Estimates, from a fitted model

# ML-estimated thermal conductivity [W/(m K)]; ML-estimated bulk modulus [GPa]; ML-estimated shear modulus G [gigapascals]
Li2ZrSeO6 = 3.56 120 77
Nd₁.₈Y₀.₂O₃ = 2.81 140 55
cubic VTm₃O₇ [Fm3̄m] = 1.52 150 73
orthorhombic GdCO₃ [Pnma] = 2.92 110 48.3
FeCaSb = 2.70 55 31.2
BaB₂Se₄ = 1.46 28 14.4
cubic Ni₂₁Al₆Sb₂ [Fm3̄m] = 14.4 170 75
Cs₂FeI₅Cl₂ = 0.56 12 5.5
Ta2PtS6 = 14.9 54 29.9
CsK₃Mn₃Cl₁₀ = 0.99 22 11.5
La₀.₉₃Bi₀.₀₇Co₁.₉As₂ = 11.0 90 54
GdSeH = 3.33 80 54
Al₄Te₃ = 2.28 36 21.1
Nb4AsTe4 = 1.52 69 41.2
Zr₃PbO₇ = 2.07 140 73
BaAg₂SnTe₄ = 0.480 28 12.6